Sc3In3O10 (space group P-3m1) / ML-r2SCAN, quasi-harmonic to first order / r²SCAN orientation-averaged coefficient of linear thermal expansion at room temperature 8 ×10⁻⁶ K⁻¹
L21 Ni2ZrAl / ML-r2SCAN / mean linear CTE at room temperature 12 ×10⁻⁶ K⁻¹